Estimated by a model fitted to DFT

4H-SiC, defect pair of vanadium on the C site and Zn on the Si site
functional: ML-predicted DFT-HSE06
Eb for (vanadium_C-Zn_Si)[2+] formed from vanadium_C[2+] + Zn_Si[0] (positive = bound): 2.31 eV

monoclinic HfO2, nearest-neighbor pair of a Li atom at an interstitial site and interstitial C
functional: ML-estimated HSE06
binding energy for all-neutral constituents: 2.52 eV

GaP (F-43m), Si migration by the interstitial mechanism, zinc-blende, charge +4
functional: ML-estimated r2SCAN
migration barrier: 1.91 eV

Y3Al5O12 (Ia-3d), As_int [+5], garnet
functional: surrogate r2SCAN
hopping barrier for long-range diffusion: 1.64 eV